Surrogate-model predictions

formula & space group & case & theory & result \\
\hline
wurtzite AlN & - & extra, interstitial H atom paired with an extra, interstitial N atom & surrogate HSE06 & complex binding energy, H_i(+1) + N_i(0) → H_i–N_i(+1) 1.19 eV \\
silicon & - & tin at a silicon site beside barium substituting for silicon & ML-predicted HSE06 & binding energy (positive if they attract) (Fermi level at mid-gap) 0.47 eV \\
HfZrO4 & Pc & complex of Na in place of one Hf atom and Ti on the Zr site, an ordered alloy & ML-predicted HSE06 & binding energy (positive if they attract) (Na_Hf(-3) + Ti_Zr(0) → Na_Hf–Ti_Zr(-3)) 0.34 eV \\
zinc-blende GaAs & - & one K atom in place of a host Ga atom directly beside the Ba-on-Ga substitution & estimated HSE06 & equilibrium binding energy at the conduction band's bottom -0.25 eV \\